formula	space group	system	theory	remark	transition level ε(0/+) measured from the VBM [eV]
InP	F-43m, No. 216	O_P center	ML-DFT-HSE06	further charges may be stable	1.11
MgAlAsTe	R3m	interstitial As	ML-DFT-HSE06	further charges may be stable	0.76
Ag2CdGeS4	Pmn2_1, No. 31	Mg_Ag center	ML-r2SCAN with HSE06 band edges	further charges may be stable	1.74
Sr2GeSe4	Ama2, No. 40	Ga_Ge center	ML-DFT-HSE06	further charges may be stable	0.38
AgAlS2	I-42d	Si on Al's site	ML-DD-RSH-CAM	further charges may be stable	3.44
Li7TaO6	R3, No. 146	Mg_Li center	ML-r2SCAN with HSE06 band edges	further charges may be stable	5.00
α-Tb2S3	-	La_Tb center	ML-DFT-HSE06	further charges may be stable; 4f levels left out	0.01
Cd3BeTe4	Pmn2_1, No. 31	I_Te center	ML-r2SCAN+rVV10 with HSE06 band edges	further charges may be stable	2.00
LiAsF6	R-3, No. 148	N_F center	ML-DFT-HSE06	further charges may be stable	2.49
Y3InN4	I4/mmm	N vacancy	ML-DD-RSH-CAM	further charges may be stable	1.90
Sc2O3	Ia-3, No. 206	Sc_i center	ML-DFT-HSE06	further charges may be stable	5.13
SrCuSF	P4/nmm, No. 129	Ni_Cu center	ML-DFT-HSE06	further charges may be stable	0.82
Sc2W3O12	Pbcn	Mg on Sc's site	ML-DFT-HSE06	further charges may be stable	0.30
SiC	R3m, No. 160	As_C center	ML-DFT-HSE06	further charges may be stable	2.76
LaBO3	P1, No. 1	O_i center	ML-r2SCAN with HSE06 band edges	further charges may be stable	0.74
kesterite Ag2ZnSiS4	-	V_Zn center	ML-r2SCAN with HSE06 band edges	further charges may be stable	0.18
AgBiCuF6	C2/c, No. 15	Cu_i center	ML-r2SCAN with HSE06 band edges	further charges may be stable	2.44
MgMo3S4	P-1, No. 2	Br_S center	ML-r2SCAN with HSE06 band edges	further charges may be stable	1.70
Bi6HfO8(PO4)2	C2, No. 5	Nb_Hf center	ML-DFT-HSE06	further charges may be stable	3.26
SnO	Pbcm, No. 57	vanadium substituting for Sn	ML-r2SCAN+rVV10 with HSE06 band edges	further charges may be stable	1.04
full-Heusler Fe2TiSi	-	V_Ti center	ML-r2SCAN with HSE06 band edges	further charges may be stable	0.56
Li2In3Si2As	Imm2, No. 44	Eu_Li center	ML-r2SCAN+rVV10 with HSE06 band edges	further charges may be stable	0.69
Ca4Ta2O9	P2_1/c, No. 14	Ho_Ca center	ML-DD-RSH-CAM	further charges may be stable; 4f levels left out	6.20
Cu4SiP8	I41/a	O on P's site	ML-r2SCAN with HSE06 band edges	further charges may be stable	0.92